Surrogate-model predictions (not simulated directly)

| Crystal | Symmetry | Case | Theory | Remark | Result |
|---|---|---|---|---|---|
| Rb3MnCl5(100) surface | I4/mcm, no. 140 | - | ML-r2SCAN+U+rVV10 | - | ionization potential (IP) 5.94 eV |
| Hf2Ir17(01-12) surface | R-3m, no. 166 | - | ML-r2SCAN meta-GGA | - | E_surf 2.63 J/m² |
| amorphous Zn0.8Ba0.2N/In2AsP | - | - | ML-r2SCAN with hybrid band edges | a learned potential made the glass; this method failed a lab check | conduction band offset (CBO, Zn0.8Ba0.2N1 relative to In2AsP) 1.05 eV |
| cubic Ti3InN (110)/tetragonal BaHfN2 (001) interface, fit 2 | - | - | ML-r2SCAN+rVV10 | this method failed a lab check | interfacial work of separation 1.87 J/m² |
| amorphous ZrO2 covered by Hf3Pt, interfacial oxygen 7 nm⁻² | - | - | ML-r2SCAN meta-GGA | a learned potential made the glass; this method failed a lab check | Φm,eff 3.57 eV |
| Sc2Se3 | Fddd, no. 70 | substitutional As on the Se site | an ML model of the study of a defect (r2SCAN, against HSE06's band edges) | further charges may be stable | ΔHf of the defect at EF = E_VBM + Eg/2 in its most favorable growth limit 1.07 eV |
| CsAlSCl2(101) surface | Immm, no. 71 | - | ML-r2SCAN meta-GGA | - | ionization potential (IP) 5.95 eV |
| a-Si0.8Ca0.12B0.08Ox | - | - | ML-r2SCAN+rVV10 | a learned potential made the glass | dens. 2.32 g/cm³ |